Estimates, from a fitted model

For each compound: ML-estimated band gap energy [eV]; ML-estimated Debye temperature [K]; ML-estimated thermal conductivity λ [W/(m K)]; ML-estimated bulk modulus [GPa]; ML-estimated formation enthalpy [eV/atom]
RbTl<sub>5</sub>O<sub>8</sub> | 1.96 240 2.4 120 -0.93
NaNb2Te10P | 0.61 150 0.74 24 -0.36
Gd<sub>0.2</sub>Sm<sub>1.8</sub>S<sub>3</sub> | 2.27 290 1.2 80 -2.34
CsHoHgSe<sub>3</sub> | 2.47 150 0.59 28 -1.39
MgTiTeO<sub>2</sub> | 0.96 330 3.2 58 -2.43
K<sub>3</sub>La<sub>2</sub>(CO<sub>3</sub>)<sub>3</sub> | 5.24 320 1.7 52 -2.43
hexagonal EuBr<sub>3</sub> (#176) | 2.61 150 1.1 25 -2.04
GaAgCl4 | 4.39 140 0.52 14 -1.16